Properties predicted by machine learning for materials that may not exist.

With ML-r2SCAN, we obtain for Sn₄GaBi₅ [I4/mmm] a volumetric mass density of 8.9 g cm⁻³.